ML estimates for real and hypothetical materials (not calculations)

[ML-r2SCAN meta-GGA] Zn2CaTeO6 (No. 15): θD (from mean phonon frequency) = 684 K
[ML-r2SCAN meta-GGA] PbLi8O6 (No. 148): θD (from mean phonon frequency) = 744 K